the Ti-Nb-Ga compound Ti2NbGa2 [P4/mbm, #127] was studied in ML-DFT-r2SCAN, where its electronic DOS at the Fermi energy equals 0.8 per eV per atom.
Within ML-DFT-r2SCAN, MgV2Si4GeW2 [C2/m, #12] is found to have an electronic DOS at the Fermi energy of 0.31 per eV per atom.
the praseodymium nickel antimonide PrNiSb3 [I-43m, #217] was studied in ML-DFT-r2SCAN, where its electronic DOS at the Fermi energy equals 0.36 per eV per atom.
Nb2VIr [P42/mmc] was studied in ML-DFT-r2SCAN, where its electronic DOS at the Fermi energy equals 0.56 per eV per atom.
Within ML-DFT-r2SCAN, KPd5NO10 [P42/mnm, #136] is found to have an electronic DOS at the Fermi energy of 0.27 per eV per atom.
Within ML-DFT-r2SCAN, Mn2Pd2PtCu2 [C2/m] is found to have an electronic DOS at the Fermi energy of 0.33 per eV per atom.
Within ML-DFT-r2SCAN, ScNiAlMg2 [I-4m2] is found to have an electronic DOS at the Fermi energy of 0.55 per eV per atom.
the Ca-Ni-Al compound Ca2Ni4Al5 [Fmmm, #69] was studied in ML-DFT-r2SCAN, where its electronic DOS at the Fermi energy equals 0.48 per eV per atom.